Rough figures, taken from calculations and perturbed at random

Calculations on the Sc-on-Hf substitution paired with the H_i defect at nearest-neighbour distance in ferroelectric orthorhombic HfO2 with approximate HSE06 yield a binding energy with pair and constituents neutral of 4.96 eV.